Machine-learning estimates, not calculations

* tetragonal YSi2(001) on top of cubic HfMo2(100): estimated r2SCAN+rVV10 work of separation 4.6 J/m²